Properties predicted by machine learning for possibly hypothetical materials:

ML-DFT-r2SCAN gives triclinic CsBaEuGa$_{3}$H$_{14}$ (#2) a gap to the next-higher conduction band in the same spin channel of 0.35 eV.